Q: What does ML-r2SCAN+rVV10 and PBEsol give for Na9YTe6 [I4/m]?
A: The static dielectric constant κ is 9.8.